1L-HfSe2 contacted by NiAl(110)
functional: ML-r²SCAN+rVV10 with HSE06 band edges
remark: this method failed a lab check
barrier height ΦBn: 0.24 eV

1L-PdSe2 contacted by TiN(110)
functional: ML-r²SCAN+rVV10 with HSE06 band edges
remark: this method failed a lab check
barrier height ΦBn: 0.98 eV

monolayer MoSSe (S side down) on Pb(111)
functional: ML-r²SCAN+rVV10 with HSE06 band edges
remark: this method failed a lab check
barrier height ΦBn: 0.24 eV

1L-Sb2Te3 contacted by Cu3Au(111)
functional: ML-r²SCAN+rVV10 with HSE06 band edges
remark: this method failed a lab check
barrier height ΦBn: -0.26 eV

1L-HfSe2 contacted by RhTe2
functional: ML-r²SCAN+rVV10 with HSE06 band edges
remark: this method failed a lab check
barrier height ΦBn: 0.33 eV

1L-PtS2 contacted by Ag(100)
functional: ML-r²SCAN+rVV10 with HSE06 band edges
remark: this method failed a lab check
barrier height ΦBn: 0.82 eV

1L-BiOBr contacted by Ru(10-11)
functional: ML-r²SCAN+rVV10 with HSE06 band edges
remark: this method failed a lab check
barrier height ΦBn: -0.49 eV

1L-ZrSe3 contacted by RuO2(110)
functional: ML-r²SCAN+rVV10 with HSE06 band edges
remark: this method failed a lab check
barrier height ΦBn: 0.58 eV

1L-SnS2 contacted by Pb(111)
functional: ML-r²SCAN+rVV10 with HSE06 band edges
remark: this method failed a lab check
barrier height ΦBn: 0.16 eV

1L-PtTe2 contacted by Cd(10-10)
functional: ML-r²SCAN+rVV10 with HSE06 band edges
remark: this method failed a lab check
barrier height ΦBn: 0.66 eV

1L-SnO contacted by CuZn(110)
functional: ML-r²SCAN+rVV10 with HSE06 band edges
remark: this method failed a lab check
barrier height ΦBn: 1.44 eV

1L-BiOI contacted by Cr(110)
functional: ML-r²SCAN+rVV10 with HSE06 band edges
remark: this method failed a lab check
barrier height ΦBn: -0.63 eV